1. Ni9AlCu2 [P-3m1, trigonal]: ML-r²SCAN modulus of the electron spin polarization P(EF) 55.9 %
2. HfZr3Ge4Te11Se4 [Amm2, orthorhombic]: ML-r2SCAN+rVV10 shifted to the HSE06 gap n at 589 nm 4.05
3. Tl2FeCl2F2 [C2/m]: ML-r2SCAN+U shifted to the HSE06 gap optical absorption coefficient for vertical transitions at a wavelength of 589 nm 0.0 per μm
4. RbLaP2O7 [C2221, orthorhombic]: ML-r²SCAN predicted volume deformation potential of the minimum direct band gap -4.76 eV
5. CuCrSnS4 [Imma, orthorhombic]: ML-r2SCAN shifted to the HSE06 gap maximum theoretical PV efficiency for a 0.5-micrometer-thick absorber (direct absorption only) 25.8 %
6. Cs2WS4 [Pnma, orthorhombic]: ML-r2SCAN+rVV10 predicted volume deformation potential of the minimum direct band gap 0.89 eV
7. AcFe4AsO10 [P-1]: ML-r2SCAN+U molecular-field ordering temperature 509 K
8. CsLiMg2Br6 [P1, triclinic]: ML-r2SCAN + spin-orbit coupling linear spin-splitting coefficient of the conduction band 0.0672 eV Å